Surrogate-model predictions

crystal & method & remark & work of separation (WoS) [J/m^2] \\
\hline
Im-3m Ta(100) on Pm-3m PdCu3(100) & estimated r2SCAN+rVV10 & - & 3.98 \\
L10 NbIr(100) grown on trigonal BaMg2Sb2(10-11) & estimated r2SCAN+rVV10 & this method failed a lab check: work of separation & 2.25 \\